Machine-learning estimates, not calculations

compound & method & remark & result \\
\hline
trigonal Ta₂C(01-11)/tetragonal Y₂BiO₂(101) interface & ML-predicted r2SCAN+rVV10 & - & interface separation energy 1.62 J/m² \\
P3121 IrGe4(10-10) on Im-3m V(100) & ML-predicted r2SCAN+rVV10 & - & interface separation energy 3.83 J/m² \\
P63/mmc PdTe(10-10) on Fm-3m Co2MnGa(110) & ML-predicted r2SCAN+rVV10 & - & interface separation energy 2.18 J/m² \\
rhombohedral RbDyO₂(10-14)/cubic InAs(110) interface & ML-predicted r2SCAN+rVV10 & - & interface separation energy 0.52 J/m² \\
orthorhombic AlTaO₄(010)/cubic Rb₂O(110) interface & ML-predicted r2SCAN+rVV10 & - & interface separation energy 1.55 J/m² \\
hexagonal K₃Sb(10-10)/cubic BaZrO₃(110) interface & ML-predicted r2SCAN+rVV10 & - & interface separation energy 0.34 J/m² \\
cubic Ir₃Ge₇(100)/body-centered cubic Li(110) interface & ML-predicted r2SCAN+rVV10 & - & interface separation energy 2.23 J/m² \\
film of Ta(110) on TiSi₂(001) (C49 structure) & ML-predicted r2SCAN+rVV10 & this method has passed no lab check, and failed one on pairs that react & work of interfacial separation per unit area 4.55 J/m² \\